| formula | space group | system | theory | remark | result |
|---|---|---|---|---|---|
| Ba3Ti2MoO9 | C2/m | (131) facet | an ML model of the study of adsorption in HSE06+D4 (starting from r²SCAN's structures) | - | E_ads of OH (HSE06+D4) -1.04 eV |
| Cu | Fm-3m | dilute Co solute | ML-r2SCAN | - | solution energy relative to the elemental solute 0.53 eV |
| Zr6C4P | Cmcm | (010) surface | ML-PBEsol | - | γ_surf 1.97 J/m2 |
| C16H14BrNO4 | P21 | - | ML-r²SCAN+rVV10 | without LO-TO splitting | maximum zone-center phonon frequency (no LO-TO splitting) 3202 cm-1 |
| monolayer antimonene on CuZn(110) | - | - | ML-r²SCAN+rVV10 with HSE06 band edges | this method failed a lab check | φ_Bn 0.62 eV |
| GeSiON2 | P21 | - | ML-r²SCAN+rVV10 | - | total (electronic + ionic) dielectric constant 6.51 |
| TlH2SCl | Pmma | - | ML-HSE06 | - | predicted band gap 3.60 eV |
| SrTm2Se4 | Pnma | - | ML-r2SCAN | - | r2SCAN high-frequency relative permittivity 6.18 |
| amorphous Zn48S39Hf13 oxide | - | - | ML-r²SCAN+rVV10 | a learned potential made the glass | Young's modulus 65 GPa |
| melt-quenched amorphous (Y2O3)0.307(SiO2)0.366(SrO)0.235(TiO2)0.092 | - | - | ML-r2SCAN | a learned potential made the glass | ΔE_f -3.45 eV atom⁻¹ |
| Na2Cu2Ti4O11 | P31c | - | ML-r2SCAN | without LO-TO splitting | maximum zone-center phonon frequency (no LO-TO splitting) 828 cm-1 |
| ZnBe13S15 | Cm | - | ML-r2SCAN | - | m_h* 0.92 m0 |